# Surrogate-model predictions for possibly hypothetical materials

Task: estimate the ML-DFT-HSE06 result for tetragonal Na1 Sb1 Sr2 Te1 [P4/nmm].
Answer: estimated band gap 1.36 eV

Q: What does ML-DFT-HSE06 give for monoclinic Cs1 Mn1 Na2 O4 [P2/m]?
A: The estimated band gap is 3.28 eV.

Task: estimate the ML-DFT-HSE06 result for hexagonal Cs2 O3 Os1 [P6₃/m].
Answer: estimated band gap 3.27 eV

Task: estimate the ML-DFT-HSE06 result for tetragonal Au2 La1 Pd5 [I4/mmm].
Answer: estimated band gap 0.00 eV

Task: estimate the ML-DFT-HSE06 result for CsInCl4 [I41/a].
Answer: estimated band gap 5.26 eV

Q: What does ML-DFT-HSE06 give for orthorhombic Sc11 Se2 Si1 Te6 [Immm]?
A: The estimated band gap is 0.00 eV.

Q: What does ML-DFT-HSE06 give for rhombohedral Cd6 O8 Sb1 [R32]?
A: The estimated band gap is 0.00 eV.

Q: What does ML-DFT-HSE06 give for monoclinic Ba2 Cu1 Gd2 In1 S2 Se4 [P2₁/c]?
A: The estimated band gap is 1.55 eV.

Q: What does an ML model of an optimally tuned hybrid with spin-orbit coupling give for tetragonal Ga1 Sb1 Se3 [P4₂/mnm]?
A: The estimated band gap is 1.58 eV.

Q: What does ML-DD-r2SCANH with spin-orbit coupling give for orthorhombic H1 O2 Sr1 Tl1 [Imma]?
A: The estimated band gap is 2.77 eV.

Q: What does ML-DFT-HSE06 give for rhombohedral Cs1 F2 Li1 [R3]?
A: The estimated band gap is 8.20 eV.

Task: estimate the ML-DFT-HSE06 result for monoclinic Ag2 Co1 F8 Tl1 [P2/m].
Answer: estimated band gap 1.69 eV

Q: What does ML-DFT-HSE06 give for trigonal Co1 Mg1 O2 [P3₁21]?
A: The estimated band gap is 3.38 eV.

Task: estimate the ML-DD-r2SCANH with spin-orbit coupling result for orthorhombic Al1 Ba1 La1 Se5 Sr1 [Fmmm].
Answer: estimated band gap 2.41 eV

Task: estimate the ML-GW (G0W0@r2SCAN) result for Ag2GaAlTe4 [I-4].
Answer: estimated band gap 1.72 eV

Q: What does ML-DFT-HSE06 give for Sc4PNS2 [P2/m]?
A: The estimated band gap is 0.00 eV.